Estimates from a network trained on simulations

According to ML-r²SCAN, Tb2NiRh [Amm2] has a B_0 of 93 GPa.

According to ML-r2SCAN+rVV10, the (20-21) surface of Sb2PtAu2As3 [P-6m2] has a surface formation energy of 0.68 J/m².

At the ML-rev-vdW-DF2 level, Zn3SbI3 [Pm] shows a formation energy of -0.33 eV atom⁻¹.

According to ML-r²SCAN, a neutral N vacancy in Ca12Bi4PN3 [Im-3m] (nitrogen-rich environment) has a ΔE_f of 3.29 eV.

At the ML-r²SCAN level, the (111) surface of Pd3S [I-43d] shows a surface formation energy of 1.02 J/m².

According to ML-r²SCAN, K6Mn2Ni2HgF20 [P-1] has an electron effective mass m* of 4.6 m₀.

At the ML-r2SCAN+rVV10 level, amorphous Cu40Ba35Ge25 oxide (remark: a learned potential made the glass) shows a mass density ρ_m of 5.24 g/cm3.

At the ML model of the study of adsorption in HSE06+D4 (starting from r2SCAN's structures) level, a (1 1 1) slab of Ni3Ge [Pm-3m] shows a ΔE_S* (HSE06+D4) of -1.96 eV.

According to an ML model of the study of a defect (r2SCAN, against HSE06's band edges), an interstitial H atom in Zn4Ga3Al5O16 [P2] (remark: further charges may be stable) has a ΔE_f of the defect at midgap under optimal growth conditions for its formation of 0.87 eV.

At the ML-r²SCAN level, Sr2(SO4)2·H2O [P3121] shows a rigidity modulus of 24.5 GPa.

At the ML-r²SCAN level, LaGa12Bi3Te9Se9 [C2/m] shows an electronic dielectric constant of 8.5.

At the ML-r²SCAN level, a (10-10) slab of AlFe2P2Au [P63mc] shows a surface formation energy of 1.11 J/m².

At the ML-HSE level, the (10-2) surface of Y2CuHfO6 [P21/c] (from the bulk band edges) shows an ionisation energy of 6.49 eV.

At the ML-r²SCAN level, Sn7Ge4S [Fm-3m] shows an estimated band gap of 0.00 eV.

At the ML-r2SCAN+rVV10 with HSE06 band edges level, the PdTe2/PtSe2 monolayer contact (remark: this method failed a lab check) shows a Schottky barrier to the conduction band of 0.75 eV.

According to ML-r2SCAN+rVV10, a (1 1 0) slab of La5PtBi4 [I4/m] has a surface formation energy of 0.81 J/m².

At the ML-r²SCAN level, amorphous Ni77Co8B15 (remark: a learned potential made the glass) shows a mass density ρ_m of 8.59 g/cm3.

At the ML-r²SCAN level, Rh2FeBe3 [P4/mmm] shows a B_0 of 197 GPa.

According to ML-r2SCAN with HSE06 band edges, an interstitial H atom in Cu2HgSiSe2S2 [Fmm2] (in the growth limit that most favours this defect) (remark: further charges may be stable) has an E_form (E_F at midgap) of 1.37 eV.

According to ML-r2SCAN+rVV10, a (0 0 1) slab of Cd4WP3 [P21] has a surface formation energy of 0.67 J/m².

At the ML-HSE level, BaBi4Se7S [P21] shows an estimated band gap of 1.35 eV.

According to ML-r2SCAN+U, La2MnFeO6 [C2/m] (remark: without LO-TO splitting) has a highest phonon wavenumber at q = 0 (without LO–TO splitting) of 655 cm-1.

According to ML-r²SCAN, NaCaTi3Si6B2 [R-3m] has a rigidity modulus of 66 GPa.

According to ML-r2SCAN+rVV10, Hf5Ta4Nb6O35 [Cmmm] has an electron effective mass m* of 0.97 m₀.